Machine-learning estimates, not calculations

[ML-HSE06] wurtzite AlN (space group P63mc), As on N's site next to interstitial Mn (remark: shallow levels aren't counted): +1/0 charge-state transition energy above the VBM = 3.46 eV
[surrogate HSE06] h-BN, As_B-C_B complex (remark: shallow levels aren't counted): ε(0/-1) referenced to the valence band edge = 4.55 eV
[ML-HSE06] HfO2 (space group Pca21), Y on Hf's site next to interstitial Cu (remark: shallow levels aren't counted): -2/-4 level, VBM-referenced = 6 eV
[surrogate HSE06] rutile GeO2, single Be interstitial directly beside F substituting for O (remark: shallow levels aren't counted): +3/+1 ionization level above the VBM = 3.29 eV
[ML-estimated HSE06] rutile (TiO2), complex of Li substituting for Ti and a Ti vacancy (remark: shallow levels aren't counted): transition level above valence band (-1/-3) = 1 eV
[surrogate HSE06] monoclinic Ga2O3, Ca occupying one Ga site next to a single Fe interstitial (remark: shallow levels aren't counted): +1/0 thermodynamic level (from VBM) = 2.56 eV
[ML-predicted HSE06] tetragonal SrTiO3 (space group I4/mcm), nearest-neighbour pair of the W-on-Ti substitution and a single Ti vacancy (remark: shallow levels aren't counted): ε(-2/-3) above the valence band maximum = 3.22 eV
[ML-predicted HSE06] 4H-SiC, Si_C-Sn_C pair (remark: shallow levels aren't counted): energy of the +1/0 transition above the valence band top = 1.18 eV
[ML-predicted HSE06] orthorhombic Si2N2O, O monovacancy immediately neighbouring Na occupying one Si site (remark: shallow levels aren't counted): transition level above valence band (-1/-2) = 3.35 eV
[estimated HSE06] theta-Al2O3 (space group C2/m), S at an O site paired with Si on the Al site (remark: shallow levels aren't counted): thermodynamic +3/+1 level above the valence band = 0.54 eV
[estimated HSE06] monoclinic ZrO2 (space group P21/c), substitutional K on the Zr site in the first coordination shell of Cd substituting for Zr (remark: shallow levels aren't counted): thermodynamic charge transition level (-3/-5) from the valence band = 2.55 eV
[ML-HSE06] beta-Si3N4 (space group P63/m), V_N-Cr_i complex (remark: shallow levels aren't counted): energy of the -1/-2 transition above the valence band top = 4.7 eV
[ML-estimated HSE06] wurtzite GaN (space group P63mc), Hf on the Ga site paired with Sn replacing a Ga atom (remark: shallow levels aren't counted): location of ε(+2/+1) above the valence band edge = 3.09 eV
[ML-HSE06] wurtzite ZnO (space group P63mc), Nb_Zn-C_i complex (remark: shallow levels aren't counted): +3/+2 level relative to the VBM = 1.27 eV
[ML-HSE06] periclase (MgO), La in place of one Mg atom next to an extra, interstitial H atom (remark: shallow levels aren't counted): transition level above valence band (+2/0) = 4.2 eV